## Ir$_2$P deposited on Ge (001)
ML-r2SCAN results
interface energy per unit area: 0.7 J m-2

## ErAu deposited on GaSb (110)
ML-r2SCAN results
interface energy per unit area: 0.0 J m-2

## VPd$_3$ deposited on CdSe (0001)
ML-r2SCAN results
interface energy per unit area: 0.6 J m-2

## MgGa$_2$ deposited on ZnSe (001)
ML-r2SCAN results
interface energy per unit area: -0.1 J m-2

## Pt$_3$In deposited on α-Ga$_2$O$_3$ (0001)
ML-r2SCAN results
interface energy per unit area: 1.3 J m-2

## Pd3B on GaN(10-10)
ML-r2SCAN results
interface energy per unit area: 1.4 J m-2

## Ni$_2$Ge deposited on AlGaN$_2$ (10-10)
ML-r2SCAN results
interface energy per unit area: 1.9 J m-2

## Sc$_3$CoC$_4$ deposited on GaN (10-10)
ML-r2SCAN results
interface energy per unit area: 0.7 J m-2

## NbPtSi on c-BN(001)
ML-r2SCAN results
interface energy per unit area: 4.2 J m-2

## RuZn$_3$ deposited on AlN (0001)
ML-r2SCAN results
interface energy per unit area: 1.8 J m-2

## Pt$_2$Ge deposited on diamond (001)
ML-r2SCAN results
interface energy per unit area: 4.0 J m-2

## IrGe deposited on GaN (000-1)
ML-r2SCAN results
interface energy per unit area: 1.6 J m-2

## MoIr3 on InP(001)
ML-r2SCAN results
interface energy per unit area: 1.0 J m-2

## LuSi deposited on diamond (110)
ML-r2SCAN results
interface energy per unit area: 3.8 J m-2

## OsB$_2$ deposited on Si (001), with As segregation
ML-r2SCAN results
interface energy per unit area: 1.3 J m-2

## Tm deposited on AlN (10-10)
ML-r2SCAN results
interface energy per unit area: 0.3 J m-2

## Y$_5$Ge$_3$ deposited on diamond (110)
ML-r2SCAN results
interface energy per unit area: 3.7 J m-2

## ScCu deposited on diamond (111)
ML-r2SCAN results
interface energy per unit area: 2.0 J m-2

## LaPd$_5$ deposited on BP (110)
ML-r2SCAN results
interface energy per unit area: 0.9 J m-2

## Ni$_2$In deposited on CdS (0001)
ML-r2SCAN results
interface energy per unit area: 0.1 J m-2

## Ti$_2$N deposited on Si (110)
ML-r2SCAN results
interface energy per unit area: 1.1 J m-2

## Hf2Ga3 on H-terminated diamond(001)
ML-r2SCAN results
interface energy per unit area: 1.8 J m-2

## FeGe deposited on Si (111)
ML-r2SCAN results
interface energy per unit area: 1.1 J m-2

## Pt$_2$Si deposited on SiGe (110)
ML-r2SCAN results
interface energy per unit area: 0.6 J m-2

## AuPb$_2$ deposited on β-Ga$_2$O$_3$ (100)
ML-r2SCAN results
interface energy per unit area: 1.0 J m-2

## K deposited on Cd$_2$SeTe (110)
ML-r2SCAN results
interface energy per unit area: -2.0 J m-2

## LaPb3 on GaN(000-1)
ML-r2SCAN results
interface energy per unit area: 0.9 J m-2

## VZn$_3$ deposited on diamond (001)
ML-r2SCAN results
interface energy per unit area: 3.9 J m-2

## Hf$_3$Si$_2$ deposited on AlGaSb$_2$ (001)
ML-r2SCAN results
interface energy per unit area: 0.8 J m-2

## TiAl3 on O-terminated diamond(111)
ML-r2SCAN results
interface energy per unit area: -6.0 J m-2

## YPt$_2$ deposited on c-BN (110)
ML-r2SCAN results
interface energy per unit area: 3.3 J m-2

## Rh deposited on AlGaN$_2$ (10-10)
ML-r2SCAN results
interface energy per unit area: 2.2 J m-2